Estimated by a model fitted to DFT

We ran surrogate hybrid DFT (HSE06) on a nearest-neighbor O_As–Fe_Ga pair in gallium arsenide GaAs (remark: shallow levels aren't counted) and found that its transition level above valence band (0/-2) is 1.3 eV.

When a nearest-neighbor N_O–N_O pair in monoclinic HfO2 (space group P2_1/c) is calculated with ML-predicted hybrid DFT (HSE06), the binding energy (positive if they attract) (N_O(+2) + N_O(+4) → N_O–N_O(+6)) is 1.37 eV.

We ran ML-predicted hybrid DFT (HSE06) on interstitial Be next to interstitial O in diamond cubic Si (space group Fd-3m) and found that its binding energy (positive if they attract) (between neutral defects) is 0.74 eV.

We ran ML-predicted DFT (r2SCAN) on W migration by the interstitial mechanism in Al2O3 (space group R-3c) (corundum, charge +3) and found that its migration barrier is 3.56 eV.

We ran ML-predicted hybrid DFT (HSE06) on a nearest-neighbor Fe_i–Hf_Ti pair in antiferrodistortive SrTiO3 and found that its binding energy (positive if they attract) (Hf_Ti(0) + Fe_i(+1) → Hf_Ti–Fe_i(+1)) is -0.09 eV.

When Au migration by the vacancy mechanism in SiC (space group P63mc) (4H, on C's site, paired with a vacancy of C, charge +1) is calculated with ML-hybrid DFT (HSE06), the migration barrier is 4.17 eV.

We ran ML-estimated hybrid DFT (HSE06) on Fe on Zn's site next to interstitial H in wurtzite ZnO (space group P63mc) and found that its binding energy (positive if they attract) (Fe_Zn(+1) + H_i(+1) → Fe_Zn–H_i(+2)) is -0.5 eV.

We ran surrogate hybrid DFT (HSE06) on a nearest-neighbor P_i–C_Ga pair in gallium phosphide GaP and found that its binding energy (positive if they attract) (C_Ga(+1) + P_i(0) → C_Ga–P_i(+1)) is 1.74 eV.

When a nearest-neighbor Cu_i–Sr_B pair in hexagonal BN is calculated with ML-predicted hybrid DFT (HSE06), the binding energy (positive if they attract) (Sr_B(+1) + Cu_i(+1) → Sr_B–Cu_i(+2)) is 1.03 eV.

When vacancy-assisted diffusion of substitutional Br on O sites in zircon-type HfSiO4 (q = +1) is calculated with ML-estimated hybrid DFT (HSE06), the migration barrier is 4.34 eV.

When P on Ca's site next to Ta on Ca's site in CaF2 (space group Fm-3m) is calculated with ML-hybrid DFT (HSE06), the binding energy (positive if they attract) (P_Ca(+1) + Ta_Ca(+2) → P_Ca–Ta_Ca(+3)) is 0.2 eV.

When a nearest-neighbor N_i–Ca_Al pair in aluminum nitride AlN is calculated with ML-predicted hybrid DFT (HSE06) (remark: shallow levels aren't counted), the transition level below conduction band (-1/-2) is 2.18 eV.